{"compound": "Y5Si3O12N", "space_group": "No. 11", "method": "ML-DFT-r2SCAN", "amorphous limit of the lattice thermal conductivity [W/(m·K)]": 1.52}
{"compound": "HoHg3", "space_group": "No. 194", "method": "ML-DFT-r2SCAN", "remark": "probably metallic, and in good metals electrons carry most of the heat", "amorphous limit of the lattice thermal conductivity [W/(m·K)]": 0.335}
{"compound": "Mg2BiO2(AsO4)", "space_group": "No. 12", "method": "ML-DFT-r2SCAN", "amorphous limit of the lattice thermal conductivity [W/(m·K)]": 1.07}
{"compound": "Ir3Zn7", "space_group": "No. 12", "method": "ML-DFT-r2SCAN", "remark": "probably metallic, and in good metals electrons carry most of the heat", "amorphous limit of the lattice thermal conductivity [W/(m·K)]": 0.88}
{"compound": "Rb2AgTlF6", "space_group": "No. 225", "method": "ML-DFT-r2SCAN", "amorphous limit of the lattice thermal conductivity [W/(m·K)]": 0.516}
{"compound": "Zr3Sc2Ni25", "space_group": "No. 191", "method": "ML-DFT-r2SCAN", "remark": "probably metallic, and in good metals electrons carry most of the heat", "amorphous limit of the lattice thermal conductivity [W/(m·K)]": 1.31}
{"compound": "Sb8Sr2Zn", "space_group": "Immm", "method": "ML-DFT-r2SCAN", "remark": "probably metallic, and in good metals electrons carry most of the heat", "amorphous limit of the lattice thermal conductivity [W/(m·K)]": 0.373}
{"compound": "CoNi2Pd6", "space_group": "I-42m", "method": "ML-DFT-r2SCAN", "remark": "probably metallic, and in good metals electrons carry most of the heat", "amorphous limit of the lattice thermal conductivity [W/(m·K)]": 0.96}
{"compound": "La18Po2Bi9Te4P3", "space_group": "P-4m2", "method": "ML-r²SCAN+rVV10", "remark": "probably metallic, and in good metals electrons carry most of the heat", "amorphous limit of the lattice thermal conductivity [W/(m·K)]": 0.416}
{"compound": "Cs2NaAu3(CN)6", "space_group": "No. 194", "method": "ML-DFT-r2SCAN", "amorphous limit of the lattice thermal conductivity [W/(m·K)]": 0.347}
{"compound": "Sc3Li4", "space_group": "No. 12", "method": "ML-DFT-r2SCAN", "remark": "probably metallic, and in good metals electrons carry most of the heat", "amorphous limit of the lattice thermal conductivity [W/(m·K)]": 0.86}
{"compound": "Ga2Cu4Sn7Te12", "space_group": "No. 82", "method": "ML-r²SCAN+rVV10", "amorphous limit of the lattice thermal conductivity [W/(m·K)]": 0.383}
{"compound": "Y12Sc8Sn5Ge5C10", "space_group": "Cm", "method": "ML-DFT-r2SCAN", "remark": "probably metallic, and in good metals electrons carry most of the heat", "amorphous limit of the lattice thermal conductivity [W/(m·K)]": 0.96}
{"compound": "TaRe2MoPdPt", "space_group": "No. 65", "method": "ML-DFT-r2SCAN", "remark": "probably metallic, and in good metals electrons carry most of the heat", "amorphous limit of the lattice thermal conductivity [W/(m·K)]": 0.98}
{"compound": "Zr3Al3O", "space_group": "Fd-3m", "method": "ML-DFT-r2SCAN", "remark": "probably metallic, and in good metals electrons carry most of the heat", "amorphous limit of the lattice thermal conductivity [W/(m·K)]": 1.30}
{"compound": "Y4InFe3", "space_group": "No. 25", "method": "ML-DFT-r2SCAN", "remark": "probably metallic, and in good metals electrons carry most of the heat", "amorphous limit of the lattice thermal conductivity [W/(m·K)]": 0.579}
{"compound": "LaY3O6", "space_group": "No. 11", "method": "ML-DFT-r2SCAN", "amorphous limit of the lattice thermal conductivity [W/(m·K)]": 1.25}
{"compound": "Se3AuPaS6", "space_group": "R-3c", "method": "ML-r²SCAN+rVV10", "amorphous limit of the lattice thermal conductivity [W/(m·K)]": 0.351}
{"compound": "Sr6TeSe2S3", "space_group": "C2/m", "method": "ML-r²SCAN+rVV10", "amorphous limit of the lattice thermal conductivity [W/(m·K)]": 0.580}
{"compound": "Hf3Rh2Au", "space_group": "P4/mmm", "method": "ML-DFT-r2SCAN", "remark": "probably metallic, and in good metals electrons carry most of the heat", "amorphous limit of the lattice thermal conductivity [W/(m·K)]": 0.558}
{"compound": "Zr4CdN3", "space_group": "No. 194", "method": "ML-DFT-r2SCAN", "remark": "probably metallic, and in good metals electrons carry most of the heat", "amorphous limit of the lattice thermal conductivity [W/(m·K)]": 1.29}
{"compound": "Li6Ta3GaRh2W4", "space_group": "No. 5", "method": "ML-DFT-r2SCAN", "remark": "probably metallic, and in good metals electrons carry most of the heat", "amorphous limit of the lattice thermal conductivity [W/(m·K)]": 0.93}
{"compound": "BaSrSi3O8", "space_group": "No. 14", "method": "ML-DFT-r2SCAN", "amorphous limit of the lattice thermal conductivity [W/(m·K)]": 1.09}
{"compound": "YNiZnIn", "space_group": "No. 36", "method": "ML-DFT-r2SCAN", "remark": "probably metallic, and in good metals electrons carry most of the heat", "amorphous limit of the lattice thermal conductivity [W/(m·K)]": 0.705}
{"compound": "Tl3CeSb2S6", "space_group": "C2/m", "method": "ML-r²SCAN+rVV10", "amorphous limit of the lattice thermal conductivity [W/(m·K)]": 0.452}
{"compound": "Mn2Ta4Al3", "space_group": "P-3m1", "method": "ML-DFT-r2SCAN", "remark": "probably metallic, and in good metals electrons carry most of the heat", "amorphous limit of the lattice thermal conductivity [W/(m·K)]": 0.92}
{"compound": "Ag3AsS3", "space_group": "C222", "method": "ML-DFT-r2SCAN", "amorphous limit of the lattice thermal conductivity [W/(m·K)]": 0.402}
{"compound": "Mg2Rh2Sn", "space_group": "No. 127", "method": "ML-DFT-r2SCAN", "remark": "probably metallic, and in good metals electrons carry most of the heat", "amorphous limit of the lattice thermal conductivity [W/(m·K)]": 0.804}
{"compound": "Ba6Li6Bi4AsP", "space_group": "No. 6", "method": "ML-r²SCAN+rVV10", "amorphous limit of the lattice thermal conductivity [W/(m·K)]": 0.406}
{"compound": "Ba2ZnPd4Ge3", "space_group": "P-4m2", "method": "ML-DFT-r2SCAN", "remark": "probably metallic, and in good metals electrons carry most of the heat", "amorphous limit of the lattice thermal conductivity [W/(m·K)]": 0.523}
{"compound": "YSbCu4", "space_group": "No. 187", "method": "ML-DFT-r2SCAN", "remark": "probably metallic, and in good metals electrons carry most of the heat", "amorphous limit of the lattice thermal conductivity [W/(m·K)]": 0.795}
{"compound": "VRh3In2", "space_group": "No. 123", "method": "ML-DFT-r2SCAN", "remark": "probably metallic, and in good metals electrons carry most of the heat", "amorphous limit of the lattice thermal conductivity [W/(m·K)]": 0.93}